Estimated by a model fitted to DFT

Crystal	Space group	Case	Method	Remark	Result
monoclinic ZrO2	No. 14	Fe dopant on a Zr site neighboring a F interstitial	ML-HSE06 hybrid DFT	-	binding energy of the complex for neutral defects (isolated defects minus complex) 0.58 eV
wurtzite ZnO	P63mc	interstitial Cu next to interstitial Zn	ML-predicted HSE06 hybrid DFT	shallow levels aren't counted	(+3/+4) level relative to the valence band maximum 0.19 eV
beta-Si3N4	-	C dopant on a Si site neighboring a Sb dopant on a Si site	surrogate HSE06 hybrid DFT	shallow levels aren't counted	(−1/+1) level relative to the valence band maximum 3.21 eV
cubic Sc2O3	-	F dopant on an O site neighboring a Ga dopant on a Sc site	ML-predicted HSE06 hybrid DFT	shallow levels aren't counted	(−1/+1) level relative to the valence band maximum 4.83 eV